Estimated by a model fitted to DFT

- HfO2, Be_Hf bound to a nearest-neighbour Hf vacancy in the -6 charge state, polar orthorhombic: surrogate r2SCAN diffusion barrier 2.01 eV